Formula, Symmetry, Theory, Average electron effective mass [m₀]
YTiSbO6, P42nm, ML-r²SCAN+rVV10, 1.59
Y2W2O7(SeO3)2, Pc, ML-DFT-r2SCAN, 4.7
AlF18Ir2K7Rb2, C2/m, ML-DFT-r2SCAN, 4.5
BaCl9Cu7KO8Se2, C2/m, ML-DFT-r2SCAN, 6.7
F8KLi2Si, P-1, ML-DFT-r2SCAN, 13.6
Be2CdNiS2Te2, Cmc21, ML-r²SCAN+rVV10, 2.23
Mn3Si3Ge2Pb3O22, P21/c, ML-DFT-r2SCAN, 1.50
C3H8NiGa2O6, Fdd2, ML-r²SCAN+rVV10, 5.9
H16N2SSe17, P-1, ML-r²SCAN+rVV10, 1.38
Tl2B2Se7, C2/c, ML-DFT-r2SCAN, 0.78
Bi7Cu16CrO32, Cmc21, ML-r²SCAN+U+rVV10, 3.0
Cl4RaSr, P4/mmm, ML-r²SCAN+rVV10, 0.49
Ba8BiO24Sb4Y3, Pm-3m, ML-r²SCAN+rVV10, 0.68
RhPSe, P213, ML-r²SCAN+rVV10, 1.29
BaK2O7Sb2, I4/mmm, ML-DFT-r2SCAN, 0.35
Co2MgO8V2, C2/m, ML-r²SCAN+U, 7.0
AlSSeZn, P3m1, ML-r²SCAN+rVV10, 0.48
C32H22F2N6NiS4, P-1, ML-r²SCAN+rVV10, 8.8
Na6OSe2, P-3m1, ML-DFT-r2SCAN, 0.256
C13H16O3, P21, ML-r²SCAN+rVV10, 7.7
lutetium scandate, C2, ML-DFT-r2SCAN, 1.13
KCaFe2AgCl10, P-1, ML-r²SCAN+U+rVV10, 31
As5B9Mn3P6, P-1, ML-r²SCAN+rVV10, 1.09
ordered Ca2Sn0.5Si0.5O2, Pmn21, ML-DFT-r2SCAN, 0.59